Within ML-r²SCAN+U shifted to the HSE06 gap, Rb6Ho3Np3VP6O30 (No. 14) is found to have a RI (long-wavelength limit) of 1.7.
Within ML-r²SCAN+rVV10 shifted to the HSE06 gap, Cs2NpS4 (P1) is found to have a RI (long-wavelength limit) of 2.4.
Cs2SrCeS4 (P2/m) was studied in ML-r²SCAN+rVV10 shifted to the HSE06 gap, where its RI (long-wavelength limit) equals 2.2.
Within ML-r²SCAN+rVV10 shifted to the HSE06 gap, CsY2AgS4 (Cmcm) is found to have a RI (long-wavelength limit) of 2.4.
AgGeF6 (No. 2) was studied in ML-r²SCAN shifted to the HSE06 gap, where its RI (long-wavelength limit) equals 1.60.
SbCo(PO4)2 (No. 11) was studied in ML-r²SCAN+U shifted to the HSE06 gap, where its RI (long-wavelength limit) equals 1.8.
AcZn2PN4 (No. 121) was studied in ML-r²SCAN shifted to the HSE06 gap, where its RI (long-wavelength limit) equals 2.4.
CTa3(MoO4)6 (R3) was studied in ML-r²SCAN shifted to the HSE06 gap, where its RI (long-wavelength limit) equals 2.3.
Ba2Fe7O11 (No. 12) was studied in ML-r²SCAN+U shifted to the HSE06 gap, where its RI (long-wavelength limit) equals 2.2.
Within ML-r²SCAN+U shifted to the HSE06 gap, CoAuF5 (No. 15) is found to have a RI (long-wavelength limit) of 1.8.
Bi2CuSbSe5 (No. 36) was studied in ML-r²SCAN+rVV10 shifted to the HSE06 gap, where its RI (long-wavelength limit) equals 4.2.
Within ML-r²SCAN+U shifted to the HSE06 gap, Ca2GaCr3O8 (No. 26) is found to have a RI (long-wavelength limit) of 2.0.
C5H8As2S (Cmcm) was studied in ML-r²SCAN+rVV10 shifted to the HSE06 gap, where its RI (long-wavelength limit) equals 2.1.
C16Br24N2NiO10S2 (No. 2) was studied in ML-r²SCAN+rVV10 shifted to the HSE06 gap, where its RI (long-wavelength limit) equals 1.9.
Within ML-r²SCAN+rVV10 shifted to the HSE06 gap, CaMg2BiAs (No. 4) is found to have a RI (long-wavelength limit) of 3.1.
Within ML-r²SCAN shifted to the HSE06 gap, CsKHgF6 (No. 149) is found to have a RI (long-wavelength limit) of 1.6.
Within ML-r²SCAN shifted to the HSE06 gap, Rb2VOF5 (No. 107) is found to have a RI (long-wavelength limit) of 1.55.
Li2Mo2O7 (P-1) was studied in ML-r²SCAN+rVV10 shifted to the HSE06 gap, where its RI (long-wavelength limit) equals 2.0.
C14H18O10S2 (No. 2) was studied in ML-r²SCAN+rVV10 shifted to the HSE06 gap, where its RI (long-wavelength limit) equals 1.7.
Na2Sn2Se5 (No. 61) was studied in ML-r²SCAN shifted to the HSE06 gap, where its RI (long-wavelength limit) equals 2.6.
Si3H9Br2S (No. 14) was studied in ML-r²SCAN+rVV10 shifted to the HSE06 gap, where its RI (long-wavelength limit) equals 1.7.
Within ML-r²SCAN+rVV10 shifted to the HSE06 gap, BiInAl2Se6 (No. 15) is found to have a RI (long-wavelength limit) of 2.9.
Pb2Cu(BO3)2 (No. 14) was studied in ML-r²SCAN shifted to the HSE06 gap, where its RI (long-wavelength limit) equals 2.0.
Within ML-r²SCAN+rVV10 shifted to the HSE06 gap, Cu2As8S6I5Br (No. 2) is found to have a RI (long-wavelength limit) of 2.7.